* amorphous Pd0.49Fe0.41B0.1: ML-r2SCAN (remark: a learned potential made the glass) energy of formation ΔEf -0.01 eV/atom
* amorphous Te0.65Ti0.2Sb0.15: ML-r2SCAN+rVV10 (remark: a learned potential made the glass) energy of formation ΔEf -0.25 eV/atom